Estimated by a model fitted to DFT

body-centered cubic Mo(110) covered by hexagonal Pd2Ge(10-10)
functional: ML-r2SCAN+rVV10
W_sep: 4.11 J/m^2

B2 PrHg(100) covered by fcc Cu(100)
functional: ML-r2SCAN+rVV10
W_sep: 2.57 J/m^2

tetragonal Mn2Au(001) covered by monoclinic NbAs2(001)
functional: ML-r2SCAN+rVV10
W_sep: 3.17 J/m^2

rhombohedral RbNdS2(10-14) covered by inverse perovskite K3AuO(110)
functional: ML-r2SCAN+rVV10
W_sep: 0.53 J/m^2

hexagonal LaCu2(10-11) covered by cubic ZrRh3(100)
functional: ML-r2SCAN+rVV10
W_sep: 3.78 J/m^2

orthorhombic Y4C5(110) covered by tetragonal Nb5Se4(110)
functional: ML-r2SCAN+rVV10
W_sep: 1.47 J/m^2

monoclinic Nb2Se3(10-1) covered by cubic Laves phase MgCu2(100)
functional: ML-r2SCAN+rVV10
W_sep: 1.28 J/m^2

SiO2(111) (α-cristobalite type)/NiAl(110) interface
functional: ML-r2SCAN+rVV10
remark: this method failed a lab check: a work of adhesion's change between two substrates
W_sep: 0.8 J/m^2